Approximate values: calculated results with some random noise added.

Checked the approximate r2SCAN+rVV10 with HSE06 band edges electron barrier from the lower sheet into the upper for CaI2 on MoTeSe and got about 1.8 eV.
Question: For a MnRe/a-ZrO2 gate stack (remark: a learned potential made the glass), what is the unrelaxed work of separation in approximate r²SCAN? Answer: 3.24 J/m².
For the complex formed by N incorporated on the C sublattice and P incorporated on the Si sublattice in zinc blende silicon carbide, the lowest energy found relative to the nearest pair (charge +2, 3.61 Å apart) at the approximate r²SCAN level of theory is about -0.64 eV.
For the complex formed by C incorporated on the O sublattice and N incorporated on the O sublattice in hafnium oxide (#29), approximate PBE0 gives the binding energy (positive if they attract) (C_O(+1) + N_O(-1) → C_O–N_O(0)) as 1.98 eV.
As for a vacancy of Si next to interstitial Li in alpha-quartz SiO2 (P3221) (remark: the host may rearrange around v_Si–Li_i(+1); the host may rearrange around v_Si–Li_i(0)), the transition level above valence band (+1/0) with approximate r²SCAN comes out at 0.69 eV.
With approximate HSE, the segregation energy (from the interior of Si0.5Ge0.5) for substitutional Mg on Ge or Si sites at the Si0.5Ge0.5/Si(111) interface (impurity sheet density 1.95×10¹⁴ cm⁻²) (remark: the alloy is an ordered stand-in) is 0.0 eV.
Note on the complex formed by a substitutional Ga dopant and interstitial F in silicon: binding energy (positive if they attract) (Fermi level at the conduction band's bottom) with approximate HSE is about 0.11 eV.
In this work, the top of the highest hop in which the guest moves for S migration by the vacancy mechanism in SiO2 (P3221, α-quartz, on O's site, paired with a vacancy of O, charge +2) (remark: r2SCAN's barrier changed by +0.54 eV from the smaller supercell to the larger, so it may not be converged in the cell's size; The r2SCAN search in 72 sites also met a path whose top is at only about 2.7 eV; The lowest form's or the saddle's largest moves, in the smaller cell and then in HSE06, add up to over 0.8 Å, so HSE06's value is less sure) at the approximate r²SCAN level is 3.65 eV.
In the approximate r²SCAN description of the complex formed by Ca incorporated on the Y sublattice and an Y-site vacancy in C-type yttrium oxide (remark: the host may rearrange around Ca_Y–v_Y(0); the host may rearrange around Ca_Y–v_Y(-1)), the transition level above valence band (0/-1) is about 0.5 eV.
